Predictions of a model fitted to DFT for materials that may not exist

## I$_{12}$InZr$_6$ [No. 139]
ML-r²SCAN+rVV10 results
shear modulus G: 15.1 GPa

## BaZr$_x$Sn$_{1-x}$O$_3$ (x = 0.5)/La$_x$Bi$_{1-x}$ScO$_3$ (x = 0.5) heterojunction, pseudomorphic on LaInO$_3$(001)
an ML model of a dielectric-dependent hybrid with spin–orbit coupling results
remark: this method failed a lab check
valence band offset E$_v$(BaZr$_{0.5}$Sn$_{0.5}$O$_3$) − E$_v$(La$_{0.5}$Bi$_{0.5}$ScO$_3$): -1.16 eV

## NiAl(110)/Cr$_2$O$_3$(0001) stack
ML-r²SCAN+rVV10 results
remark: this method failed a lab check
work of separation: 1.61 J m⁻²

## amorphous W86Ba14 oxide
ML-r²SCAN with HSE06's shift results
remark: a learned potential made the glass; this method failed a lab check
predicted Tauc gap: 4.13 eV